Estimates from a network trained on simulations for materials that may not exist (not calculations)

* C8Cs2I3NO4Pb (P3_1, #144): ML-r2SCAN+rVV10 electron mass parallel to the c-axis 3 m_0